Approximate values: calculated results with some random noise added.

The table lists the approximate DFT (r2SCAN) work per unit area to separate the interface without relaxation for crystalline Ru₃W deposited on ZrO₂, with 4.5 interfacial O atoms per nm² (remark: a learned potential made the glass) as about 2.2 J/m².
The table lists the approximate DFT (r2SCAN) work per unit area to separate the interface without relaxation for crystalline MoZrC₂ deposited on ZrO₂, with 2 interfacial O atoms per nm² (remark: a learned potential made the glass) as 3.8 J/m².
Density functional theory with approximate r2SCAN+rVV10 puts the energy per unit area to separate the interface into unrelaxed slabs for ML InSe on a V(100) electrode (remark: the sheet didn't stay whole) at 4.99 J/m².
With exchange and correlation described by approximate DFT (r2SCAN), the work per unit area to separate the interface without relaxation for crystalline Ni₃Al deposited on ZrO₂, with 4.5 interfacial O atoms per nm² (remark: a learned potential made the glass) is about 3.3 J/m².
For monolayer WSSe (S side down) on Pt(111), the energy per unit area to separate the interface into unrelaxed slabs expected from approximate r2SCAN+rVV10 is 1.13 J/m².
The approximate DFT (r2SCAN) work per unit area to separate the interface without relaxation for Al₃Ir deposited on Al₂O₃ (remark: a learned potential made the glass) is 2.0 J/m².
For crystalline RuTa deposited on HfO₂, with 2 interfacial O atoms per nm² (remark: a learned potential made the glass), the work per unit area to separate the interface without relaxation expected from approximate DFT (r2SCAN) is 3.04 J/m².
System: Ti₃Tl deposited on SiO₂ (remark: a learned potential made the glass); functional: approximate DFT (r2SCAN); work per unit area to separate the interface without relaxation: 1.4 J/m².
The approximate r2SCAN+rVV10 functional places the energy per unit area to separate the interface into unrelaxed slabs for ML phosphorene on a TaN(100) electrode (remark: the sheet didn't stay whole) at about 3.2 J/m².
The approximate DFT (r2SCAN) functional places the work per unit area to separate the interface without relaxation for crystalline Nb₃Ti deposited on Al₂O₃, with 4.5 interfacial O atoms per nm² (remark: a learned potential made the glass) at 2.2 J/m².
Based on approximate DFT (r2SCAN), the work per unit area to separate the interface without relaxation for Hf3Sc on amorphous Al2O3 (remark: a learned potential made the glass) is estimated at 4.59 J/m².
Going by approximate r2SCAN+rVV10, the energy per unit area to separate the interface into unrelaxed slabs for monolayer α-In2Se3 (tetrahedral In down) on VTe2 should be about 0.1 J/m².
This section concerns ML BiOCl on a 1T-TaSe₂ electrode, whose energy per unit area to separate the interface into unrelaxed slabs in approximate r2SCAN+rVV10 is 0.1 J/m².
